Machine-learning estimates, not calculations

Q: What does ML-estimated r²SCAN+rVV10 give for a Nb (110)/In2O3 (11−20) (corundum type) stack (remark: this method failed a lab check: a work of adhesion's change between two substrates)?
A: The work of separation is 3.6 J/m².

Q: What does ML-estimated r²SCAN+rVV10 give for R-3c LaCuO3(01-12) on P63mc ZnO(11-20) (remark: this method failed a lab check: work of separation)?
A: The work of separation is 2.48 J/m².

Task: estimate the ML-estimated r²SCAN+rVV10 result for a Li (110)/Al-terminated 312 MAX-structured Ti3AlC2 (0001) stack (remark: this method has passed no lab check, and failed one on pairs that react).
Answer: work of separation 1.73 J/m²

Q: What does ML-estimated r²SCAN+rVV10 give for the Dy (0001) [P6_3/mmc]/Cs (100) [Im-3m] interface?
A: The work of separation is 0.56 J/m².

Task: estimate the ML-estimated r²SCAN+rVV10 result for a K (110)/rutile-structured OsO2 (110) stack (remark: this method has passed no lab check, and failed one on pairs that react).
Answer: work of separation 1.42 J/m²

Task: estimate the ML-estimated r²SCAN+rVV10 result for the RhSi (110) [P2_13]/ScGe (010) [Cmcm] interface.
Answer: work of separation 2.24 J/m²

Task: estimate the ML-estimated r²SCAN+rVV10 result for F-43m GaSb(110) on P3121 GeO2(10-11).
Answer: work of separation 0.83 J/m²

Task: estimate the ML-estimated r²SCAN+rVV10 result for a K (110)/MnP-structured PtSi (111) stack (remark: this method has passed no lab check, and failed one on pairs that react).
Answer: work of separation 1.35 J/m²

Q: What does ML-estimated r²SCAN+rVV10 give for Pnma NiSi(111) on P4/mmm CuAu(001)?
A: The work of separation is 3.62 J/m².

Q: What does ML-estimated r²SCAN+rVV10 give for the FePt (100) [P4/mmm]/CaCl2 (100) [Pnnm] interface (remark: this method failed a lab check: work of separation)?
A: The work of separation is 0.71 J/m².

Task: estimate the ML-estimated r²SCAN+rVV10 result for P213 PtAl(111) on C2/m TaAs2(20-1).
Answer: work of separation 2.4 J/m²

Task: estimate the ML-estimated r²SCAN+rVV10 result for the Cu3TaSe4 (100) [P-43m]/HfO2 (001) [P4_2/nmc] interface.
Answer: work of separation 0.59 J/m²